Rough figures, taken from calculations and perturbed at random

Compound; Case; Theory; Remark; Result
monoclinic HfO2; nearest-neighbor pair of a vacant O site and a W_Hf substitution; approximate HSE06; -; binding energy (attraction positive) for W_Hf(+2) + v_O(+2) → W_Hf–v_O(+4) -0.86 eV
ordered crystalline InGaZnO4; vanadium hopping between interstitial positions, 4+ charge state, unpaired electrons: 1; approximate r2SCAN; In r2SCAN a form with the displaced host atom further from the guest, or the host further rearranged, lies up to 0.4 eV below the lowest compact form; migration barrier along [0 1 0] 0.68 eV